amorphous SiO₂/HfO₂ gate stack with 75% La–25% Lu oxide dipole layer
functional: ML-r2SCAN
remark: a learned potential made the glass; this method failed a lab check; the HfO2 is largely crystalline
threshold voltage shift ΔV_th: -0.54 V

B₆GeAs₄TeSe₄ (space group P1)
functional: ML-r2SCAN
enthalpy of formation: -0.1 eV per atom

cubic aluminum (100)/cubic barium oxide (100) stack
functional: ML-r2SCAN+rVV10
remark: this method failed a lab check
work of separation: 1.0 J/m²

bismuth oxyiodide monolayer/vanadium (100) interface
functional: ML-r2SCAN+rVV10
unrelaxed W_sep: 1.4 J/m²

Sr3Ca3Ga2 (space group R3m)
functional: ML-r2SCAN
intrinsic resistivity at 300 K: 77 μΩ-cm

ZrRu2 on BP(001)
functional: ML-r2SCAN
interfacial energy σ: 0.8 J/m²

RbKSc₂S₄ (space group P-6m2), (10-10) surface plane
functional: ML-r2SCAN
surface energy per unit area: 0.5 J/m²

ZrVW (space group R-3)
functional: ML-r2SCAN
enthalpy of formation: 0.0 eV per atom

La₂PdSi₃ (space group P6/mmm)
functional: ML-r2SCAN
plasma frequency: 2.9 eV

Fm-3m TiN(100) on F-43m ZnTe(110)
functional: ML-r2SCAN+rVV10 with HSE06 band edges
remark: this method failed a lab check
electron injection barrier: 0.8 eV

CuAu (101) coating on Pd-ended PdCoO₂ (0001)
functional: ML-r2SCAN+rVV10
remark: this method failed a lab check
work of separation: 3.7 J/m²

amorphous Nb1O2.14N0.24 on monolayer MoTe2
functional: ML-r2SCAN with hybrid band edges
remark: a learned potential made the glass; this method failed a lab check
conduction band offset (CBO, barrier for electrons): -0.3 eV